Compound & Method & Remark & Ideal work of separation [J/m2] \\
\hline
Nb(110)/MoB(110) (α-MoB type) & ML-r²SCAN+rVV10 & this method failed a lab check & 4.56 \\